Predictions of a model fitted to DFT for materials that may not exist.

ML-r2SCAN+rVV10 run on non-crystalline B0.73N0.27 (2.393 g/cm3) (remark: a learned potential made the glass) finished: formation energy = -0.34 eV/atom
ML-r2SCAN+rVV10 run on amorphous Zn53Si28In19 oxide (remark: a learned potential made the glass) finished: formation energy = -2.09 eV/atom
ML-r²SCAN run on a-Ni0.69B0.31 (remark: a learned potential made the glass) finished: formation energy = -0.15 eV/atom
ML-r2SCAN+rVV10 run on non-crystalline Hf0.51Si0.34Al0.15Ox (remark: a learned potential made the glass) finished: formation energy = -3.36 eV/atom
ML-r2SCAN+rVV10 run on non-crystalline Mg0.32C0.32W0.26H0.1 (2.895 g/cm3) (remark: a learned potential made the glass) finished: formation energy = 0.29 eV/atom
ML-r2SCAN+rVV10 run on non-crystalline Ta0.61Bi0.22Ge0.17Ox (remark: a learned potential made the glass) finished: formation energy = -2.54 eV/atom
ML-r2SCAN+rVV10 run on amorphous Si40Rh38Ga22 oxide (remark: a learned potential made the glass) finished: formation energy = -2.26 eV/atom
ML-r2SCAN+rVV10 run on non-crystalline HfTiZrOx (Hf:Ti:Zr = 49:30:21) (remark: a learned potential made the glass) finished: formation energy = -3.60 eV/atom
ML-r2SCAN+rVV10 run on non-crystalline silicon yttrium zirconium oxynitride (Si0.44Y0.28Zr0.28O0.572N0.858) (remark: a learned potential made the glass) finished: formation energy = -2.24 eV/atom
ML-r2SCAN+rVV10 run on non-crystalline Se0.52Te0.41As0.07 (remark: a learned potential made the glass) finished: formation energy = 0.09 eV/atom
ML-r2SCAN+rVV10 run on non-crystalline Ge0.6S0.25Si0.15 (remark: a learned potential made the glass) finished: formation energy = -0.03 eV/atom
ML-r²SCAN run on a-Fe0.67P0.18Hf0.1B0.05 (remark: a learned potential made the glass) finished: formation energy = -0.19 eV/atom
ML-r2SCAN+rVV10 run on amorphous Si50Fe26Co24 oxide (remark: a learned potential made the glass) finished: formation energy = -2.54 eV/atom
ML-r2SCAN+rVV10 run on non-crystalline barium hafnium aluminum oxynitride (Ba0.43Hf0.4Al0.17O1.062N0.282) (remark: a learned potential made the glass) finished: formation energy = -2.96 eV/atom
ML-r2SCAN+rVV10 run on non-crystalline germanium-silicon (90 at.% Ge and 10 at.% Si) (remark: a learned potential made the glass) finished: formation energy = 0.20 eV/atom
ML-r2SCAN+rVV10 run on non-crystalline yttrium lutetium oxide (Lu/(Y+Lu) = 0.11) (remark: a learned potential made the glass) finished: formation energy = -3.77 eV/atom